Surrogate-model predictions

crystal, method, work per unit area to separate the interface into two free surfaces [J/m2]
PdGa(100) on MoSi2(001), ML-r2SCAN+rVV10, 2.7